ML-r2SCAN and r2SCAN+rVV10 predicts that cubic RbCl (space group Fm-3m, No. 225) has an optical permittivity ε_opt of 2.26.

ML-r2SCAN+rVV10 predicts that K(110) on GeO2(0001) (quartz structure) (remark: this method failed a lab check) has an ideal work of separation of 0.82 J m⁻².

ML-DFT-r2SCAN predicts that amorphous Hf51Mg49 oxynitride with 11% N (remark: a learned potential made the glass) has an εs of 16.3.

ML-HSE06 on a learned potential's paths gives boron vacancy (V_B) diffusion in tetragonal GaBP2 (space group I-42d, No. 122) (ion charge: 3, path: the easiest) a diffusion energy barrier of 3.12 eV.

ML-r2SCAN with HSE06 band edges predicts that a sulfur monovacancy in monoclinic Ba2MgWS6 (space group C2/m, No. 12) (defect formation energy minimized over growth conditions) (remark: further charges may be stable) has a ΔHf (EF = E_VBM + Eg/2) of -0.55 eV.

an ML model of the study of adsorption in HSE06 (starting from r2SCAN's structures) gives a hexagonal DyNiIn(11-21) slab (space group P-62m, No. 189) an adsorption energy E_ads of OH calculated with the HSE06 hybrid functional of -1.67 eV.

ML-DFT-r2SCAN predicts that a film of RuFe on a-SiO2 (remark: a learned potential made the glass) has a W_sep (unrelaxed) of 0.97 J m⁻².

ML-DFT-r2SCAN predicts that orthorhombic Ca2ScGaO5 (space group Pnma, No. 62) has a G of 67 GPa.

ML-DFT-r2SCAN gives the (010) surface of Sr4Ca3As6Au7 (space group C2) a WF of 3.68 eV.

ML-DFT-HSE06 gives tetragonal BiTeO4 (space group I41md, No. 109) an estimated band gap of 0.04 eV.

ML-r2SCAN+rVV10 with HSE06 band edges gives a zinc monovacancy in rhombohedral Ca4ZnTe5 (space group R3m, No. 160) (defect formation energy minimized over growth conditions) (remark: further charges may be stable) a ΔHf (EF = E_VBM + Eg/2) of 1.07 eV.

ML-r2SCAN+U and HSE06 predicts that orthorhombic Sc2Ni2HgSbO9 (space group Pbca, No. 61) has a static dielectric constant κ of 17.1.

ML-DFT-r2SCAN gives Be2Sn2SbP3 (space group C2) (at 300 K) a lattice thermal conductivity without isotope scattering of 25.2 W/mK.

ML-r2SCAN+rVV10 with HSE06 band edges predicts that the YVO4(100)/LaSb5O12(10-11) heterojunction has a ΔEv (YVO4 relative to LaSb5O12) of -0.72 eV.

ML-r2SCAN with HSE06's shift predicts that amorphous niobium tantalum tellurium zinc oxide (Ta/(Nb+Ta+Te+Zn) = 0.11, Te/(Nb+Ta+Te+Zn) = 0.07, Zn/(Nb+Ta+Te+Zn) = 0.06) (remark: a learned potential made the glass; this method failed a lab check) has an estimated band gap energy by the Tauc method of 4.09 eV.

ML-HSE06+SOC predicts that In0.25Ga0.75As0.3125Sb0.6875/In0.875Al0.125As0.875Sb0.125 on InAs(001) (remark: this method failed a lab check) has a ΔEc (In0.875Al0.125As0.875Sb0.125 relative to In0.25Ga0.75As0.3125Sb0.6875) of -0.35 eV.

an ML model of a dielectric-dependent hybrid+SOC gives La0.5Y0.5LuO3/Sr0.5Pb0.5ZrO3 on KTaO3(001) (remark: this method failed a lab check) a ΔEv (La0.5Y0.5LuO3 relative to Sr0.5Pb0.5ZrO3) of -0.35 eV.

an ML model of a dielectric-dependent hybrid+SOC predicts that the interface of PbTi0.25Zr0.75O3 with LaYO3, strained to PrScO3 (001) (remark: this method failed a lab check) has a ΔEv (PbZr0.75Ti0.25O3 relative to LaYO3) of 0.86 eV.

ML-DFT-r2SCAN gives a film of crystalline Ti on a-HfSiO4 (remark: a learned potential made the glass) a W_sep (unrelaxed) of 3.61 J m⁻².

ML-DFT-r2SCAN gives GdAc3O6 (space group P21/c) a G of 44.0 GPa.

ML-DFT-r2SCAN predicts that a tetragonal La2CoInGa(100) slab (space group P4/mmm, No. 123) has a surface energy γ of 0.89 J m⁻².

ML-DFT-r2SCAN gives rhombohedral Y18ZrBi14 (space group R32, No. 155) a bulk resistivity at room temperature of 109 micro-ohm cm.

ML-r2SCAN+rVV10 with HSE06 band edges gives Be on Sn's site in BeSnP2 (space group I-42d) (remark: further charges may be stable) a (0/-) acceptor level above the valence band of 0.06 eV.

ML-DFT-r2SCAN predicts that amorphous HfSiLaOx (Hf:Si:La = 65:21:14) (remark: a learned potential made the glass) has an εs of 16.0.

ML-r2SCAN+rVV10 with HSE06 band edges predicts that Cu3Au(111) bonded to BaO(110) (rock salt type) has an n-type barrier height of 1.08 eV.

an ML model of a learned potential predicts that amorphous AlSiTaOx (Al:Si:Ta = 57:35:8) has a mass density (ρ) of 3.07 g/cc.

ML-r2SCAN+rVV10 predicts that amorphous titanium silicon oxide (Si/(Ti+Si) = 0.27) (remark: a learned potential made the glass) has a formation energy of -3.18 eV per atom.

ML-r2SCAN+rVV10 with HSE06 band edges predicts that a film of PrMg2(110) on Bi2Se3O10(100) (remark: this method failed a lab check; 4f levels left out) has an n-type barrier height of 0.90 eV.

ML-r2SCAN+rVV10 predicts that rhombohedral NaY2PaTe6 (space group R3, No. 146) has an electron effective mass m* of 17.1 m_0.

ML-DFT-r2SCAN predicts that a rhombohedral HfNi6Si4(0001) slab (space group R-3m, No. 166) has a surface energy γ of 1.60 J m⁻².

ML-DFT-r2SCAN gives Pd6Cu5Ba (space group Cmmm) a bulk resistivity at room temperature of 7.3 micro-ohm cm.

ML-r2SCAN on a learned potential's paths predicts that beryllium vacancy (V_Be) diffusion in tetragonal BeSnAs2 (space group I-42d, No. 122) (ion charge: 2, path: the easiest) has a diffusion energy barrier of 2.04 eV.